Approximate values from a learned model (not simulated directly)

Crystal; Space group; Case; Method; Remark; Result
indium phosphide–GaAsP (P fraction 0.0625) heterointerface (substrate: Ge(110)); -; -; ML-HSE06+SOC; this method failed a lab check; band offset VBM(InP) − VBM(GaAs0.9375P0.0625) -0.19 eV
CaSO4; Cmcm; C on O's site; ML-DD-RSH-CAM; further charges may be stable; acceptor ionization energy (0/−1) 6.72 eV
Au1 Pt3 Ru2 Sn14; I4mm; -; ML-DFT (r2SCAN); -; enthalpy of formation -0.25 eV/atom
melt-quenched amorphous Ga–Ge–As (17 at.% Ga, 70 at.% Ge and 13 at.% As); -; -; ML-DFT (r2SCAN); a learned potential made the glass; static k value 21.2
EuCr3; Pm-3m; Cr migration by the interstitial mechanism, path: the easiest; ML-r²SCAN on a learned potential's paths; -; Em 0.52 eV
melt-quenched amorphous Ga–Ge–Si–Te–S (21 at.% Ga, 16 at.% Ge, 2 at.% Si, 45 at.% Te and 16 at.% S); -; -; ML-r²SCAN+D3; a learned potential made the glass; predicted Eg excluding tail states 1.26 eV
I3 Mg3 P2 Sb1 Sr3; C2/m; -; ML-r²SCAN+rVV10; -; B0 30.8 GPa
Sr1 Te4 Y3; R-3m; -; ML-optB88-vdW; -; predicted Eg 0.00 eV